All results below come from a machine-learned surrogate that estimates what the named method would give; none is a calculation or measurement. Some random noise has been added.

Evaluating the binding energy of the complex (neutral defects, energy cost of separating the pair) for H on Si's site next to N on Si's site in zinc-blende SiGe (F-43m, an ordered alloy) with ML-hybrid DFT (HSE06) gives 1.3 eV.
For an overlayer of Al3Sc(111) on IrO2(100) with H at an areal density of 7.8 nm^-2 at the buried interface (remark: this method has passed no lab check, and failed one on pairs that react), we find the ML-r²SCAN+rVV10 interfacial work of separation to be about 5.1 J m-2.
We report the ML-DFT (r2SCAN) segregation energy (minimum dopant energy over interface sites minus its energy within the semiconductor) for a single Zn atom replacing Ge where NiAs2 meets Ge(001) (remark: an idealized interface) as -0.4 eV.
For the complex formed by a vanadium-on-Hf substitution and interstitial Zr in monoclinic hafnium(IV) oxide (P2$_{1}$/c), the binding energy (positive if they attract) (between neutral defects) at the ML-hybrid DFT (HSE06) level of theory is about 3.5 eV.
With exchange and correlation described by ML-DFT (r2SCAN), the work of adhesion (energy per area to part the interface into relaxed surfaces, leaving the impurity where the energy is lower) for an overlayer of Sn(100) on ZrSiO4(100) with O at 5.1 atoms per nm² at the buried interface (remark: not checked against measurements) is 1.12 J m-2.
In the case of the vacancy-Cl pair (V<sub>S</sub>–Cl<sub>i</sub>) in 2H-tungsten disulfide (P6<sub>3</sub>/mmc), the binding energy E<sub>b</sub> for neutral pair from neutral constituents (energy cost of separating the pair) from ML-hybrid DFT (HSE06) is 4.75 eV.
Within the ML-hybrid DFT (HSE06) approximation, the binding energy (neutral defects, > 0 is attractive) for a tellurium-on-oxygen substitution next to an interstitial cobalt atom in fluorite CeO2 takes the value about 0.2 eV.
Checked the ML-hybrid DFT (HSE06) stepwise interstitial binding energy for Ge (germanium) containing the Pd_i defect attached to the dopant-decorated vacancy Sn2V (remark: all defects neutral) and got about 2.5 eV.
